Surrogate-model predictions

{"formula": "Pnma NiSi(001) on a R-3m Y2C(0001) substrate", "xc": "ML-predicted r2SCAN+rVV10", "work of separation [J/m²]": 2.92}